## (011̄3)-oriented CaZr₂CN₂ surface [P3̄m1]
ML-r²SCAN results
work function: 2.74 eV

## Y4ZnPSe2 [P2/m], (100) surface
ML-r²SCAN results
work function: 3.56 eV

## (112)-oriented Co₄Rh₂IrGa surface [I4̄m2]
ML-r²SCAN results
work function: 4.78 eV

## MgHfGa6 [P4/mmm], (102) surface
ML-r²SCAN results
work function: 4.12 eV